Machine-learning estimates (not calculations)

ML-r2SCAN gives orthorhombic YRhZn₃ (space group Cmcm) an ε_2^inter(5 eV) of 6.2.